Output of a DFT surrogate:

At the ML-DFT-r2SCAN level, the (110) surface of Fe7Ru4Ga (space group P-1) shows a surface energy γ of 2.41 J/m2.
At the ML-r²SCAN with HSE06 band edges level, Rb vacancy in RbAgSO4 (space group P31c) (remark: further charges may be stable) shows an acceptor ionization energy (−/0) of 1.44 eV.
At the ML-r²SCAN+rVV10 level, amorphous Fe68Ca21B11 oxide (remark: a learned potential made the glass) shows an E of 82 GPa.
At the ML-r²SCAN and r²SCAN+rVV10 level, trigonal As1 Ge1 Te3 (space group P-31m, no. 162) shows a static dielectric constant κ of 67.
According to ML-DFT-r2SCAN, CuHgAuSiS4 (space group P21/c) has a predicted bandgap of 1.29 eV.
According to ML-DFT-r2SCAN, trigonal Ca1 F6 Sr1 Zn1 (10-13) (space group P-31c, no. 163) has a surface energy γ of 0.59 J/m2.
According to ML-DFT-r2SCAN, Ce2ZnGe4Pt4Au4 (space group P63/mmc) has a free-carrier plasma frequency of 3.28 eV.
At the ML model of a learned potential level, amorphous Ge0.51Si0.09S0.4 shows a ρ_mass of 3.46 g cm⁻³.
At the ML-RPBE level, tetragonal Ge1 Hf1 S4 (001) (space group I4_1/a, no. 88) shows a DFT-RPBE adsorption energy E_ads of H of 0.71 eV.
At the ML-r²SCAN+rVV10 level, KAg2As2PF18 (space group R-3) shows an effective mass of electrons of 0.74 m0.
According to ML-r²SCAN+rVV10, Ba2ZrS4(001) with a NbIr3(111) overlayer (remark: this method failed a lab check) has a work of separation of 1.60 J/m2.
According to ML-r²SCAN+U, Sr3Ru2TiO9 (space group C2/m) has a predicted bandgap of 0.00 eV.
At the ML-r²SCAN+rVV10 with HSE06 band edges level, the Zn2SnO4(011) [spinel (111)]/6H SiC(0001)B interface shows a VBM of the film relative to the substrate of -2.26 eV.
At the ML-r²SCAN+rVV10 level, monoclinic B12 H12 N2 O2 (space group P2_1/c, no. 14) shows a hole effective mass of 8.4 m0.
According to ML-DFT-r2SCAN, orthorhombic N5 Pr2 Ti5 Zr1 (space group Pmma, no. 51) has an unscreened plasma frequency ωp from the r²SCAN functional of 2.93 eV.
According to ML-DFT-r2SCAN, tetragonal Cu4 Hf1 Te4 (110) (space group I-42m, no. 121) has a surface energy γ of 0.39 J/m2.